| formula | symmetry | functional | hole mass [m_e] |
|---|---|---|---|
| NaAc4AuO8 | Cmmm, No. 65 | ML-r²SCAN | 2.83 |